Ba3YS4 (Cmmm) / ML-r2SCAN+rVV10 / unscreened plasma energy of free electrons 3.2 eV
Ca3GdH5BrCl3 (Cmcm) / ML-HSE06 hybrid DFT / predicted band gap with spin-orbit coupling 3.9 eV
MgCd7Te4Se4 (F-43m) / ML-r2SCAN+rVV10 / vibrational free energy (600 K) -225 meV/atom
CaAu6Co3 (P1) / ML-r2SCAN meta-GGA / interband ε2 (0.5 eV) 77